Learned estimates of DFT results for known or invented materials (not calculations):

ML-r²SCAN+rVV10 predicts that CsRbNa2Ag2Br6 in I222 has an energy separation between the two highest valence bands of 0.456 eV. ML-r²SCAN with spin–orbit coupling predicts that Pr(SO3)F in P21/c, No. 14 has a linear spin-splitting coefficient for holes of 0.0000 eV Å. ML-DFT (r2SCAN) gives Ba16Mg7ZnTe24 in P21/c, No. 14 an ε_ion of 7.0. ML-r²SCAN+rVV10 predicts that Mg9Cd3CoS13 in P21 has an elastic modulus c44 of 22.3 GPa.